Within ML-r²SCAN+rVV10 with HSE06 band edges, the Fm-3m lithium telluride (110)/Fdd2 platinum tetrafluoride (010) heterojunction is found to have a valence offset (film less substrate) of 1.80 eV.
Within ML-r²SCAN+rVV10, Pm-3m BaZrO3(100) on I41/a BaMoO4(001) (remark: this method failed a lab check) is found to have a work of separation of 1.19 J/m².
Si20B37N24H19 glass (1.729 g/cm3) was studied in ML-r²SCAN+rVV10 (remark: a learned potential made the glass), where its Young's modulus equals 76 GPa.
Within ML-RPBE, a (10-10)-oriented Zr4Ta9Re4B2C13 surface (P63mc) is found to have an adsorption energy of N by RPBE of -1.25 eV.
Within ML-HSE06, Sn-site Al in Ba4SnGe3O12 (Cmcm) (remark: further charges may be stable) is found to have a transition level above valence band (0/-1) of 1.09 eV.
AuGeTe (Pca21) was studied in ML-HSE06, where its estimated band gap equals 0.00 eV.
Fm-3m MgO(100) on Cmc21 Ag2GeS3(110) was studied in ML-r²SCAN+rVV10 with HSE06 band edges, where its valence offset (film less substrate) equals -1.17 eV.
β-AlIn0.25Ga0.75O3/β-Al1.5In0.25Ga0.25O3 on β-Al0.5Ga1.5O3(010) was studied in an ML model of a dielectric-dependent hybrid+SOC (remark: this method failed a lab check), where its electron barrier from the first layer into the second equals 0.36 eV.
Within ML-r²SCAN with HSE06 band edges, Si-site Sc in CuSi2P3 (Cc) (in the growth limit that most favours this defect) (remark: further charges may be stable) is found to have a formation energy with Fermi level in mid gap of 1.89 eV.
Within ML-r2SCAN, a dilute Al solute in Mn (I-43m) is found to have a heat of solution from its element of -0.81 eV.
Within ML-r²SCAN+rVV10, K2PmSe4S7 (P1) (calculated at 300 K) is found to have an isotopically pure lattice thermal conductivity of 0.50 W/(m K).
The interchange of one Ba atom and one Zn atom in Hg2Ba2ZnTe5 (I-4m2) (charge: 0) was studied in ML-r²SCAN+rVV10, where its energy to exchange two nearby atoms equals 2.44 eV.